Note: every value here is a machine-learned estimate of the named method's result; none was calculated or measured. Some random noise has been added.

When one tellurium atom in place of a host Si atom located at the Si (110)/Mo$_{3}$Si boundary (remark: an idealized interface) is treated with ML-predicted r2SCAN meta-GGA, the dopant segregation energy (positive if the dopant prefers the semiconductor interior to every interface site) is -2.1 eV.
With exchange and correlation described by ML-predicted r2SCAN meta-GGA, the segregation energy per atom (most stable interface position minus a position inside the semiconductor) for a single fluorine interstitial located at the Si (001)/ScB$_{12}$ boundary (remark: an idealized interface) is -1.9 eV.
[ML-predicted r2SCAN meta-GGA] The minimum segregation energy (interface minus semiconductor interior, at the most favourable site) for aluminum at a site normally held by Si at the interface of YGa$_{6}$ on Si (001) (remark: an idealized interface) is -1.0 eV.
ML-predicted r2SCAN meta-GGA puts the interfacial dopant segregation energy for an interface between GdSi$_{2}$ (ThSi2 type) and Si (001) containing tellurium on the Si sublattice (remark: an idealized interface) at -3.1 eV.
The ML-predicted HSE06 hybrid DFT data give the defect-defect binding energy for an added oxygen atom on top of the layer adjacent to lanthanum occupying one W site in 1L WS$_{2}$ (remark: all defects neutral) as 0.88 eV.
Based on ML-predicted r2SCAN meta-GGA, the interface segregation energy for germanium at a site normally held by Si at the interface of Si (110) with an overlayer of Y$_{2}$Au (remark: an idealized interface) is estimated at -0.5 eV.
In the ML-predicted r2SCAN meta-GGA description of molybdenum at an interstitial site at the junction of Ca (fcc) and Si (110) (remark: an idealized interface), the bulk-to-interface transfer energy (dopant energy at the best interface site minus that in the semiconductor) is about -2.1 eV.
In the case of a vacant site bordered by one Bi and three N in substitutional positions in diamond cubic Si (Fd-3m) (remark: all defects neutral), the cumulative binding energy from ML-predicted HSE06 hybrid DFT is 9.9 eV.
Result for H_Te–La_Zn in cubic zinc telluride, ML-predicted HSE06 hybrid DFT level, binding energy (positive if they attract) (between neutral defects): about 1.99 eV.
Going by ML-predicted r2SCAN meta-GGA, the solute segregation energy (energy with the dopant at its preferred interface site less that with it in the semiconductor) for an extra scandium atom between lattice sites in the interfacial region of a-Ti$_{0.6}$Zn$_{0.4}$O$_{1.6}$/SiGe (001) (remark: an idealized interface; a learned potential made the glass) should be -4.90 eV.
Result for substitutional sulfur at an interface site in the Lu$_{5}$Si$_{3}$/Si (001) stack (remark: an idealized interface), ML-predicted r2SCAN meta-GGA level, dopant segregation energy: -3.6 eV.
The short answer is that the ML-predicted HSE06 hybrid DFT binding energy (positive if they attract) (between neutral defects) for the vanadium interstitial neighboring the vanadium interstitial in zinc-blende SiGe (No. 216, alloy in an ordered configuration) is 0.9 eV.
We report the ML-predicted HSE06 hybrid DFT association energy for neutral pair from neutral constituents (> 0 is attractive) for Zn(Ge)-Zn(i) in diamond-cubic Ge as 2.0 eV.
System: Au at the Ge position paired with a N interstitial defect in zinc-blende Si$_{0.5}$Ge$_{0.5}$ (ordered alloy phase); functional: ML-predicted HSE06 hybrid DFT; E$_b$ (energy released on pairing) for neutral defects: 0.7 eV.
In the ML-predicted HSE06 hybrid DFT description of an extra vanadium atom between lattice sites added to a complex of one vacancy and three Si on adjoining lattice sites in germanium (Ge) (remark: all defects neutral), the stepwise interstitial binding energy is 4.1 eV.
The ML-predicted HSE06 hybrid DFT data give the binding energy E_b (isolated defects minus complex) for neutral pair from neutral constituents for Cl on O's site next to interstitial N in theta-Al2O3 (C2/m) as 2.1 eV.
